Rough figures, taken from calculations and perturbed at random

monoclinic HfO2, nearest-neighbor N_O–Si_Hf pair
functional: approximate HSE06
remark: N_O–Si_Hf(+5) can rearrange into a lower defect
binding energy E_b for (N_O–Si_Hf)[+5] from N_O[+4] + Si_Hf[+1] (energy released on pairing): 1.51 eV